Properties predicted by machine learning for real and hypothetical materials:

compound  space group  case  method  remark  result
tetragonal YCu2AlSi  I4mm  (100) surface  ML-r2SCAN meta-GGA  -  γ_surf 1.6 J/m2
tetragonal Nb3GeB2As3  P4/nmm  -  ML-r2SCAN meta-GGA  -  plasma energy 3.1 eV
PtAl7F24  P-1  interstitial F, in the growth that favours it most  ML-r²SCAN with HSE06 band edges  further charges may be stable  defect formation energy at mid-gap 1.9 eV
rhombohedral SrIn2SnO6  R3  (12-32) surface  ML-r2SCAN meta-GGA  -  IP 5.5 eV